Machine-learning estimates, not calculations

At the ML-predicted r2SCAN level, migration of the Sn interstitial in WS₂ [P6₃/mmc] (bulk 2H, charge state +2) shows a migration barrier of 1.44 eV.